In2Ba (space group Pnma) was studied in ML-r2SCAN, where its cohesive energy Ec equals 2.9 eV/atom.
Within ML-r2SCAN, La2Se17 (space group R-3m) is found to have a cohesive energy Ec of 3.2 eV/atom.
AgSeTe4 (space group P-1) was studied in ML-r2SCAN, where its cohesive energy Ec equals 2.4 eV/atom.
K2Sb(SO4)F3 (space group P212121) was studied in ML-r2SCAN, where its cohesive energy Ec equals 4.2 eV/atom.
CrV2O6 (space group Pnnm) was studied in ML-r2SCAN+rVV10, where its cohesive energy Ec equals 6.0 eV/atom.
Pd2Te (space group Cmmm) was studied in ML-r2SCAN, where its cohesive energy Ec equals 3.7 eV/atom.
Ca5Ag3 (space group I4/mcm) was studied in ML-r2SCAN+rVV10, where its cohesive energy Ec equals 2.8 eV/atom.
Within ML-r2SCAN, Mg3Ni2Zn (space group Fd-3m) is found to have a cohesive energy Ec of 2.8 eV/atom.
Cu18Ni2Sn5Rh3Au12 (space group I4/m) was studied in ML-r2SCAN, where its cohesive energy Ec equals 3.9 eV/atom.
U2SnPoH4Br8 (space group P-1) was studied in ML-r2SCAN+rVV10, where its cohesive energy Ec equals 3.4 eV/atom.
Sc3MnCo2 (space group Pmma) was studied in ML-r2SCAN, where its cohesive energy Ec equals 4.3 eV/atom.
Within ML-r2SCAN+rVV10, Sr2GaSb2As2PdAu2 (space group P4mm) is found to have a cohesive energy Ec of 3.7 eV/atom.